Machine-learning estimates, not calculations

At the surrogate HSE06 level, interstitial Mn immediately neighbouring Si occupying one Hf site in monoclinic HfO2 shows an equilibrium binding energy at the host's own trapped hole's level of 1.09 eV.